However they are worded, all statements below give machine-learned estimates of the named method's results, not calculations or measurements. Some random noise has been added.

ML-estimated HSE06 | Se on O's site next to interstitial H in HfSiO4 (I41/amd) | binding energy (positive if they attract) (between neutral defects) | about -0.23 eV
Result for a substitutional Sn atom at the Ni$_{3}$Ge/Si(110) interface (remark: an idealized interface), ML-estimated r2SCAN level, bulk-to-interface segregation energy: -0.5 eV.
Within ML-estimated r2SCAN, the dopant segregation energy (best interface site relative to the semiconductor interior, negative if the interface is preferred) for B on a host lattice site in the interfacial region of Mg/Ge(100) (remark: an idealized interface) comes to about -0.4 eV.
Using ML-estimated r2SCAN, we find that the segregation energy per dopant atom for an interstitial Zn atom at the buried interface of Rh (fcc)-covered Si(111) (remark: an idealized interface) is -2.55 eV.
In the ML-estimated r2SCAN description of substitutional Ga on the Si site at the boundary between SiGe(110) and a film of K (remark: an idealized interface), the best-site segregation energy (interface minus semiconductor interior) is about -0.9 eV.
